Machine-learning estimates, not calculations

Within ML-estimated HSE06, the N_i defect in the first coordination shell of the Cl-on-O substitution in baddeleyite (ZrO2) (remark: shallow levels aren't counted) is found to have a transition level above valence band (+3/+2) of 1.76 eV.
Mg on Hf's site next to Mo on Hf's site in monoclinic HfO2 [P21/c] was studied in ML-predicted HSE06 (remark: shallow levels aren't counted), where its position of the -2/-3 level above the VBM equals 5.04 eV.
Within surrogate HSE06, K replacing an Al atom paired with a missing Al atom in α-Al2O3 (remark: shallow levels aren't counted) is found to have a thermodynamic -2/-3 level above the valence band of 2.57 eV.
Si occupying one Ga site and the Ag_Ga substitutional defect side by side in wurtzite GaN [P63mc] was studied in ML-estimated HSE06 (remark: shallow levels aren't counted), where its transition level for +1/0 relative to the VBM equals 0.5 eV.
Ca occupying one In site and a single Li atom replacing Zn side by side in crystalline InGaZnO4, with Ga and Zn ordered in rows was studied in surrogate HSE06 (remark: shallow levels aren't counted), where its thermodynamic charge transition level (+1/0) from the valence band equals 0.33 eV.
Be on Hf's site next to a vacancy of Hf in HfZrO4 [Pc] (an ordered alloy) was studied in estimated HSE06 (remark: shallow levels aren't counted), where its (-4/-6) level measured from the valence band maximum equals 2.43 eV.
Interstitial K beside Sn on the Zn site in zincite (ZnO) was studied in estimated HSE06 (remark: shallow levels aren't counted), where its transition level above valence band (+3/+2) equals 1.93 eV.
Within ML-HSE06, the 1NN complex of Se substituting for N with a single Ge atom replacing Si in β-Si3N4 (remark: shallow levels aren't counted) is found to have a -1/-3 level, VBM-referenced of 5.61 eV.
Within ML-estimated HSE06, As on N's site next to Ga on Al's site in wurtzite AlN (remark: shallow levels aren't counted) is found to have a ε(+3/+2) referenced to the valence band edge of 0.48 eV.
Zn on the C site paired with a vacant C site in 4H-SiC was studied in ML-estimated HSE06 (remark: shallow levels aren't counted), where its ε(-1/-2) referenced to the valence band edge equals 2.47 eV.
A single In atom replacing Ga next to Be at an interstitial site in zinc-blende GaAs [F-43m] was studied in ML-predicted HSE06 (remark: shallow levels aren't counted), where its transition level above valence band (+2/0) equals 1.02 eV.
Within ML-estimated HSE06, the Ba_Ga-Be_Ga complex in beta-Ga2O3 [C2/m] (remark: shallow levels aren't counted) is found to have a position of the +1/0 level above the VBM of 0.97 eV.
Within estimated HSE06, Y on B's site next to interstitial H in BN [F-43m] (remark: shallow levels aren't counted) is found to have a transition level above valence band (+1/-1) of 4.26 eV.
An extra Fe atom between lattice sites with the V_Si defect as its nearest neighbour in diamond cubic Si [Fd-3m] was studied in ML-predicted HSE06 (remark: shallow levels aren't counted), where its location of ε(+1/0) above the valence band edge equals 0.12 eV.
Within ML-HSE06, Ge on La's site next to Sb on La's site in hexagonal La2O3 [P-3m1] (remark: shallow levels aren't counted) is found to have a +3/+1 ionization level above the VBM of 2.86 eV.
Within ML-predicted HSE06, B on Si's site next to P on O's site in α-quartz SiO2 [P3221] (remark: shallow levels aren't counted) is found to have a ε(-1/-2) − E_V of 5.84 eV.